| formula | theory | φBn [eV] |
|---|---|---|
| AgMg (110) coating on monoclinic tungsten trioxide-type WO3 (010) | ML-r2SCAN+rVV10 with HSE06 band edges | 0.0 |
| Na (110) coating on Ga2O3 (01−12) (corundum type) | ML-r2SCAN+rVV10 with HSE06 band edges | 0.5 |